To the reader: each result here is what a machine-learned model estimates the named functional would give, not a calculation or measurement. Some random noise has been added.

[ML-HSE06] The neutral complex binding energy for a defect pair in germanium with the Pd interstitial next to the Sr_Ge substitutional defect is 2.0 eV.
For the Ni(111)/SrMoO4(001) (scheelite structure) stack with a sheet density of 8.6e14 B atoms per cm² between the layers (remark: this method failed a lab check: a work of adhesion's change between two substrates), ML-r2SCAN+rVV10 gives the work of separation (relaxed separated slabs minus the joined interface, per unit area, with the impurity on its preferred side) as about 1.1 J/m².
We report the ML-r2SCAN+rVV10 relaxed work of separation for the Cu(111)/TiSi-ended Mn5Si3-type Ti5Si3(0001) boundary decorated with 10.5 F atoms per square nanometre (remark: this method has passed no lab check, and failed one on pairs that react) as 0.8 J/m2.
Note on Ge containing a single Ti interstitial attached to a single BeV defect: interstitial binding energy (relative to the existing neutral cluster and a distant neutral interstitial, positive if bound) with ML-HSE06 is 3.2 eV.
Based on ML-HSE06, the defect-defect binding energy for SiGe with the B-on-Si substitution sitting right next to an extra H atom between lattice sites (remark: all defects neutral) is estimated at 1.65 eV.
The value we adopt for the ML-HSE06 complex binding energy (sum of the two neutral formation energies minus that of the neutral pair) of substitutional Re on the Zn site and one Hf atom in an interstitial position side by side in wurtzite ZnO is 1.1 eV.
Evaluating the pair binding energy for substitutional Ba on the Si site and substitutional O on the Ge site side by side in SiGe, ordered as zinc blende (the real alloy is random) (remark: all defects neutral) with ML-HSE06 gives 3.46 eV.
Here the pair stabilization energy (energy saved by combining two neutral defects into a neutral complex) for a complex of the Zr_i defect and one Sr atom in place of a host Sn atom at nearest-neighbour separation in SnO2 is given by ML-HSE06 as 5.3 eV.
If ML-r2SCAN is used for Se on a host lattice site located at the Si(111)/Ta2Co boundary (remark: an idealized interface), the resulting interfacial segregation energy (energy at the preferred interface site, taking the semiconductor interior as zero) is -2.3 eV.
System: monoclinic HfO2 containing an interstitial Ta atom and substitutional Zr on the Hf site as nearest neighbours; functional: ML-HSE06; association energy (energy released on pairing, with all species neutral): about 1.0 eV.
Entry for the Ti interstitial at the junction of La3In and Si(001) (remark: an idealized interface): ML-r2SCAN best-site segregation energy = -1.8 eV.
ML-HSE06 puts the pair binding strength (energy by which the neutral pair lies below its separate neutral constituents) for the H interstitial and the Se_Ge substitutional defect side by side in germanium at about 1.2 eV.
For a single Pt interstitial at the YSn3 (relaxed from COD 4343790)/SiGe(001) interface (remark: an idealized interface), the interfacial segregation energy expected from ML-r2SCAN is about -2.9 eV.
